Estimates, from a fitted model

Columns: ML-estimated highest optical phonon frequency [cm⁻¹]; ML-estimated shear modulus [GPa]; ML-estimated mean atomic volume [Å³]; ML-estimated melting temperature [K]
Gd₂Zn₂SiO₇: 900 57 12.3 1821
S₄O₇: 1300 5.6 18.2 226
Nd₆TeAu₂O₁₅: 690 57 14.4 1884
Be₀.₁₃Mg₀.₈₇O: 650 120 9.1 2474
Cs2Lu2Pd3O10 [I4/mmm]: 670 41 15.3 1471
(NH₄)₂TiSF₄: 2700 12 9.3 469
Ho₃Sb₀.₁₅Nb₀.₈₅O₇: 850 79 13.2 2289
CsTlO₂: 470 24 18.9 1235
Co₀.₉₈Cu₀.₀₂CO₃: 1500 56 9.4 1295
LiCuC₂: 2000 24 14.8 979
CaDy₂O₄ [Pnma]: 630 66 14.0 2383
DyAsS₄: 440 20 23 1186
OsLu₂: 180 42 23 1930
AlS: 480 21 21 1374
Ca₃B₆PH₂₇: 2400 12 9.5 573
ZnGeO₃: 720 64 10.1 1595
CuAs₂: 270 40 18.4 863
Al₀.₀₂In₀.₂Sn₀.₃₈TePb₀.₄ [Fm3̄m]: 54 21 32 1023
MnBr₀.₅Cl₁.₅ [P3̄m1]: 280 11 24 887
Ca₂LaNbO₆: 750 65 13.7 2378
Nd₂SrPtO₆: 650 60 13.9 2273
KTe₂S: 270 11 32 703
CsAsW₃CO₁₀: 1400 27 15.6 1135
GdCo3(BiO3)4: 670 46 13.0 1363